Calculated results with some random noise added

Crystal & Case & Functional & Remark & Result \\
\hline
α-Al2O3 & interstitial Ca, q = +2 & approximate r2SCAN & - & diffusion barrier (in all three dimensions) 3.98 eV \\
ferroelectric orthorhombic HfO2 & Al on Hf's site next to La on Hf's site & approximate HSE06 & the host may rearrange around Al_Hf–La_Hf(+1); the host may rearrange around Al_Hf–La_Hf(0) & +1/0 level below the conduction band minimum 4.99 eV \\